Estimated by a model fitted to DFT

cassiterite (tin dioxide), Mg_Sn-Mg_Sn associate; estimated HSE06 (remark: shallow levels aren't counted); E(0/-1) - E_VBM: 1.13 eV
baddeleyite (zirconia), Ge_Zr-Cuᵢ associate; ML-HSE06; association energy (Ge_Zr[+1] + Cuᵢ[+2] → (Ge_Zr–Cuᵢ)[+3], energy cost of separating the pair): 0.51 eV
3C-silicon carbide in F4̄3m, S_Si-Fᵢ associate; ML-predicted HSE06; association energy (S_Si[+2] + Fᵢ[-1] → (S_Si–Fᵢ)[+1], energy cost of separating the pair): 1.39 eV
zinc-blende aluminum arsenide in F4̄3m, Sr_Al-Hᵢ associate; ML-HSE06; association energy (Sr_Al[+1] + Hᵢ[+1] → (Sr_Al–Hᵢ)[+2], energy cost of separating the pair): 0.38 eV
β-silicon nitride, Al_Si-Re_Si associate; ML-estimated HSE06; association energy (Fermi energy at the conduction band edge, energy cost of separating the pair): -1.21 eV
MgO in Fm-3m, F on O's site next to Nb on Mg's site; surrogate HSE06; association energy (neutral pair from neutral constituents, energy cost of separating the pair): 0.64 eV
zinc-blende cadmium telluride, vacancy-assisted diffusion of substitutional selenium on tellurium sites, q=0; surrogate HSE06; migration barrier: 1.73 eV
zinc-blende boron arsenide, diffusion of interstitial titanium, q=+4; surrogate r²SCAN; migration barrier: 2.77 eV
monoclinic hafnium oxide in P2₁/c, Si_Hf-Te_O associate; ML-predicted HSE06 (remark: shallow levels aren't counted); E_CBM - E(0/-2): 0.54 eV
wurtzite gallium nitride in P6₃mc, Se_N-Hᵢ associate; surrogate HSE06; association energy (neutral pair from neutral constituents, energy cost of separating the pair): 1.58 eV
zinc-blende GaAs in F-43m, Li on Ga's site next to interstitial O; ML-predicted HSE06; association energy (Fermi energy at mid-gap, energy cost of separating the pair): 0.33 eV
diamond cubic silicon, Pd_Si-Cᵢ associate; surrogate HSE06 (remark: shallow levels aren't counted); E(0/-1) - E_VBM: 0.75 eV
wurtzite zinc oxide, Y_Zn-Feᵢ associate; ML-estimated HSE06 (remark: shallow levels aren't counted); E(+3/+2) - E_VBM: 0.76 eV
fluorite calcium fluoride, C_Ca-S_F associate; estimated HSE06 (remark: shallow levels aren't counted); E_CBM - E(-1/-3): 2.12 eV
2H-tungsten disulfide in P6₃/mmc, Ag_W-Ga_W associate; ML-predicted HSE06 (remark: shallow levels aren't counted); E(-2/-3) - E_VBM: 0.98 eV
IGZO in P2/m, Al_In-V_Ga associate, an ordered alloy; ML-estimated HSE06 (remark: shallow levels aren't counted); E(+1/0) - E_VBM: 0.5 eV
ordered Hf₀.₅Zr₀.₅O₂ in Pc, B_Zr-Ga_Hf associate, an ordered alloy; ML-predicted HSE06 (remark: shallow levels aren't counted); E_CBM - E(0/-2): 4.18 eV
cubic yttrium oxide, Ca_Y-Niᵢ associate; ML-estimated HSE06 (remark: shallow levels aren't counted); E(+1/0) - E_VBM: 2.23 eV
cubic diamond (carbon), Be_C-Ga_C associate; estimated HSE06; association energy (neutral pair from neutral constituents, energy cost of separating the pair): 4.57 eV
alpha-quartz SiO2 in P3221, C on O's site next to P on O's site; ML-HSE06; association energy (C_O[0] + P_O[+1] → (C_O–P_O)[+1], energy cost of separating the pair): 3.65 eV
bixbyite indium oxide, Ni_In-Cᵢ associate; estimated HSE06 (remark: shallow levels aren't counted); E_CBM - E(+3/+1): 0.45 eV
bixbyite scandium oxide, diffusion of interstitial tungsten, q=+2; ML-estimated HSE06; migration barrier: 2.41 eV
zircon-type ZrSiO₄, Li_Si-Mnᵢ associate; ML-predicted HSE06; association energy (Li_Si[-3] + Mnᵢ[+1] → (Li_Si–Mnᵢ)[-2], energy cost of separating the pair): 2.25 eV
α-alumina in R3̄c, Ga_Al-Li_Al associate; ML-estimated HSE06; association energy (Ga_Al[0] + Li_Al[0] → (Ga_Al–Li_Al)[0], energy cost of separating the pair): 0.09 eV